README: all listed values are machine-learned estimates of what the stated method would give and should not be cited as calculations or measurements. Some random noise has been added.

Within estimated HSE06, the pair binding energy (energy of the isolated neutral defects minus that of the neutral pair) for a substitutional Pd atom in the first coordination shell of Cr substituting for Si in Si (Fd-3m) comes to 0.4 eV.
Applied to a complex of an interstitial Zn atom and the Bi-on-Ge substitution at nearest-neighbour separation in Ge, estimated HSE06 gives the pair binding energy (neutral charge states, negative if unbound) as 0.4 eV.
Within estimated HSE06, the pairwise binding energy for an interstitial Al atom adjacent to S substituting for Ge in SiGe (F-43m) (remark: all defects neutral) comes to 2.7 eV.
In the case of the Be-on-Si substitution as a nearest neighbour of the Sc_Si substitutional defect in Si (remark: all defects neutral), the pair binding energy from estimated HSE06 is about 1.7 eV.
We report the estimated HSE06 interstitial trapping energy (energy before capture minus energy after, neutral charge states throughout) for a complex of one vacancy and one P on adjoining lattice sites in germanium with interstitial Al attached as 5.54 eV.
System: one vanadium atom in an interstitial position attached to a monovacancy with two Se substituted in its first shell in silicon; functional: estimated HSE06; trap binding energy (last interstitial only, all species neutral, positive if trapped): about 2.15 eV.
Estimated HSE06 predicts the interstitial-to-cluster binding energy for a single Li interstitial trapped by a dopant-vacancy complex of composition Te4V in germanium (remark: all defects neutral) to be 0.8 eV.
The table lists the estimated HSE06 neutral-state binding energy for the nearest-neighbour configuration of B at an interstitial site and a single Sn atom replacing Ge in SiGe, ordered as zinc blende (the real alloy is random) as about 0.68 eV.
Checked the estimated HSE06 neutral-pair binding energy for Ag at an interstitial site directly beside substitutional Cu on the Ge site in Ge (Fd-3m) and got 1.0 eV.
Next is the defect in germanium made by adding a single B interstitial to a vacant site bordered by one N in substitutional positions, where estimated HSE06 puts the interstitial detachment energy (cost of moving the added interstitial far from the cluster, all species neutral) at 4.4 eV.
For a vacancy whose nearest neighbours include two N and one Sb in silicon (remark: all defects neutral), the estimated HSE06 total vacancy-dopant binding energy is about 6.4 eV.
Applied to a single F interstitial next to one Hf atom in place of a host Si atom in Si (remark: all defects neutral), estimated HSE06 gives the pairwise binding energy as about 1.5 eV.
Entry for F at an interstitial site and Be on the Si sublattice in adjacent positions in the silicon lattice: estimated HSE06 binding energy (energy released when two neutral defects form a neutral pair) = 1.8 eV.
Turning to an interstitial Cu atom with the Bi_Si substitutional defect as its nearest neighbour in silicon (remark: all defects neutral), the estimated HSE06 defect-pair binding energy amounts to 0.3 eV.
Based on estimated HSE06, the defect-pair binding energy (all species neutral, positive for attraction) for the Ga_Si substitutional defect directly beside Ru at a site normally held by Si in silicon is estimated at 0.37 eV.
Method: estimated HSE06; property: total complex binding energy (summed formation energies of the neutral constituents minus that of the neutral cluster); structure: a complex of one vacancy and three As and one In on adjoining lattice sites in Ge; value: about 5.21 eV.
